# Approximate values from a learned model for materials that may not exist (not simulated directly)

* In0.5625Al0.4375As0.6875Sb0.3125–Zn0.6875Cd0.3125S0.125Se0.625Te0.25 heterointerface, (110) orientation, at the in-plane lattice constant of InAs: ML-HSE06 + SOC (remark: this method failed a lab check) conduction band offset ΔE_c (positive if lower in In0.5625Al0.4375As0.6875Sb0.3125) -0.18 eV
* Al0.875Ga0.125As0.0625Sb0.9375/AlP0.8125Sb0.1875 on GaSb(001): ML-HSE06 + SOC (remark: this method failed a lab check) conduction band offset ΔE_c (positive if lower in Al0.875Ga0.125As0.0625Sb0.9375) -0.85 eV
* Ga0.3125In0.6875As–Ge0.25Si0.75 heterointerface, (001) orientation, at the in-plane lattice constant of AlAs0.5Sb0.5: ML-HSE06 + SOC (remark: this method failed a lab check) conduction band offset ΔE_c (positive if lower in In0.6875Ga0.3125As) 0.04 eV
* Cd0.5Hg0.5S–Ga0.625In0.375As heterointerface, (001) orientation, at the in-plane lattice constant of InP: ML-HSE06 + SOC (remark: this method failed a lab check) conduction band offset ΔE_c (positive if lower in Hg0.5Cd0.5S) 0.38 eV
* Ge–Zn0.9375Mg0.0625Se0.0625Te0.9375 heterointerface, (001) orientation, at the in-plane lattice constant of InP: ML-HSE06 + SOC (remark: this method failed a lab check) conduction band offset ΔE_c (positive if lower in Ge) 1.02 eV
* Ga0.8125Al0.1875N–Ga0.75In0.25N heterointerface, (0001) orientation, at the in-plane lattice constant of AlN: ML-HSE06 + SOC (remark: this method failed a lab check) conduction band offset ΔE_c (positive if lower in Al0.1875Ga0.8125N) -0.95 eV
* Ge0.0625Si0.9375–Ge0.84375Si0.15625 heterointerface, (110) orientation, at the in-plane lattice constant of Al0.1875Ga0.8125As: ML-HSE06 + SOC (remark: this method failed a lab check) conduction band offset ΔE_c (positive if lower in Si0.9375Ge0.0625) 0.42 eV
* Ge/In0.375Al0.5Ga0.125As0.25P0.75 on AlAs0.75P0.25(001): ML-HSE06 + SOC (remark: this method failed a lab check) conduction band offset ΔE_c (positive if lower in Ge) 0.08 eV
* CdTe–Zn0.5Hg0.5Te heterointerface, (110) orientation, at the in-plane lattice constant of CdTe: ML-HSE06 + SOC (remark: this method failed a lab check) conduction band offset ΔE_c (positive if lower in CdTe) -0.56 eV
* Ge0.78125Si0.21875–AlAs heterointerface, (001) orientation, at the in-plane lattice constant of Cd0.125Mg0.875Se0.5Te0.5: ML-HSE06 + SOC (remark: this method failed a lab check) conduction band offset ΔE_c (positive if lower in Si0.21875Ge0.78125) 0.50 eV
* In0.3125Ga0.6875As0.5625Sb0.4375–Hg0.125Zn0.3125Mg0.5625S0.125Se0.875 heterointerface, (001) orientation, at the in-plane lattice constant of In0.25Al0.75As: ML-HSE06 + SOC (remark: this method failed a lab check) conduction band offset ΔE_c (positive if lower in In0.3125Ga0.6875As0.5625Sb0.4375) 0.14 eV
* MgSe0.75S0.25–AlP heterointerface, (001) orientation, at the in-plane lattice constant of GaAs: ML-HSE06 + SOC (remark: this method failed a lab check) conduction band offset ΔE_c (positive if lower in MgS0.25Se0.75) -0.56 eV
* Al0.25Ga0.75As0.625Sb0.375/InP on In0.4375Al0.5625As(001): ML-HSE06 + SOC (remark: this method failed a lab check) conduction band offset ΔE_c (positive if lower in Al0.25Ga0.75As0.625Sb0.375) -0.32 eV
* Al0.0625In0.9375As–In0.75Al0.25As0.9375Sb0.0625 heterointerface, (001) orientation, at the in-plane lattice constant of AlAs0.125Sb0.875: ML-HSE06 + SOC (remark: this method failed a lab check) conduction band offset ΔE_c (positive if lower in In0.9375Al0.0625As) 0.22 eV
* AlP/Al0.8125Ga0.1875P on GaAs(001): ML-HSE06 + SOC (remark: this method failed a lab check) conduction band offset ΔE_c (positive if lower in AlP) 0.08 eV
* InP–MgTe0.5S0.5 heterointerface, (001) orientation, at the in-plane lattice constant of InP: ML-HSE06 + SOC (remark: this method failed a lab check) conduction band offset ΔE_c (positive if lower in InP) 1.04 eV
* In0.8125Ga0.1875As0.5625P0.4375–In0.625Al0.375As0.875Sb0.125 heterointerface, (001) orientation, at the in-plane lattice constant of InAs: ML-HSE06 + SOC (remark: this method failed a lab check) conduction band offset ΔE_c (positive if lower in In0.8125Ga0.1875As0.5625P0.4375) 0.25 eV
* In0.125Ga0.875Sb/In0.4375Al0.5625As on GaSb(001): ML-HSE06 + SOC (remark: this method failed a lab check) conduction band offset ΔE_c (positive if lower in In0.125Ga0.875Sb) -0.16 eV
* Cd0.9375Zn0.0625S–Zn0.0625Cd0.25Mg0.6875Se heterointerface, (001) orientation, at the in-plane lattice constant of InP: ML-HSE06 + SOC (remark: this method failed a lab check) conduction band offset ΔE_c (positive if lower in Zn0.0625Cd0.9375S) 0.73 eV
* In0.625Ga0.375As/GaSb on InP(001): ML-HSE06 + SOC (remark: this method failed a lab check) conduction band offset ΔE_c (positive if lower in In0.625Ga0.375As) 0.94 eV
* GaP0.3125Sb0.6875/Ge on Si(110): ML-HSE06 + SOC (remark: this method failed a lab check) conduction band offset ΔE_c (positive if lower in GaP0.3125Sb0.6875) 0.17 eV
* Al0.4375Ga0.5625Sb/In0.125Al0.75Ga0.125As0.125Sb0.875 on GaSb(001): ML-HSE06 + SOC (remark: this method failed a lab check) conduction band offset ΔE_c (positive if lower in Al0.4375Ga0.5625Sb) 0.09 eV
* ZnTe0.5Se0.5–Ga0.5In0.5As heterointerface, (001) orientation, at the in-plane lattice constant of InP: ML-HSE06 + SOC (remark: this method failed a lab check) conduction band offset ΔE_c (positive if lower in ZnSe0.5Te0.5) -0.92 eV
* Al0.75In0.25N–AlN heterointerface, (0001) orientation, at the in-plane lattice constant of In0.3125Al0.6875N: ML-HSE06 + SOC (remark: this method failed a lab check) conduction band offset ΔE_c (positive if lower in In0.25Al0.75N) 1.16 eV
* In0.9375Ga0.0625As0.5625Sb0.4375–AlSb heterointerface, (001) orientation, at the in-plane lattice constant of GaSb: ML-HSE06 + SOC (remark: this method failed a lab check) conduction band offset ΔE_c (positive if lower in In0.9375Ga0.0625As0.5625Sb0.4375) 1.16 eV
* In0.1875Ga0.8125As0.5625P0.4375–Ga0.875In0.125As heterointerface, (001) orientation, at the in-plane lattice constant of GaAs: ML-HSE06 + SOC (remark: this method failed a lab check) conduction band offset ΔE_c (positive if lower in In0.1875Ga0.8125As0.5625P0.4375) -0.21 eV
* InP/In0.75Ga0.25As on Si0.03125Ge0.96875(001): ML-HSE06 + SOC (remark: this method failed a lab check) conduction band offset ΔE_c (positive if lower in InP) -0.40 eV
* Ge0.4375Si0.5625–GaSb0.4375As0.5625 heterointerface, (001) orientation, at the in-plane lattice constant of Si0.875Ge0.125: ML-HSE06 + SOC (remark: this method failed a lab check) conduction band offset ΔE_c (positive if lower in Si0.5625Ge0.4375) 0.22 eV
* In0.3125Ga0.6875Sb/InAs0.75Sb0.25 on In0.25Al0.75Sb(001): ML-HSE06 + SOC (remark: this method failed a lab check) conduction band offset ΔE_c (positive if lower in In0.3125Ga0.6875Sb) -0.61 eV
* AlSb0.6875As0.3125–In0.1875Al0.8125As0.1875Sb0.8125 heterointerface, (001) orientation, at the in-plane lattice constant of GaSb: ML-HSE06 + SOC (remark: this method failed a lab check) conduction band offset ΔE_c (positive if lower in AlAs0.3125Sb0.6875) 0.21 eV
* Al0.375Ga0.625As0.875Sb0.125/Si0.4375Ge0.5Sn0.0625 on Si0.75Ge0.25(001): ML-HSE06 + SOC (remark: this method failed a lab check) conduction band offset ΔE_c (positive if lower in Al0.375Ga0.625As0.875Sb0.125) -0.22 eV
* GaSb0.4375As0.5625–In0.625Al0.1875Ga0.1875As0.375Sb0.625 heterointerface, (001) orientation, at the in-plane lattice constant of InAs: ML-HSE06 + SOC (remark: this method failed a lab check) conduction band offset ΔE_c (positive if lower in GaAs0.5625Sb0.4375) 0.18 eV